For As3Os2 (P63/mmc): ML-estimated lattice constant a ≈ 5.47 Å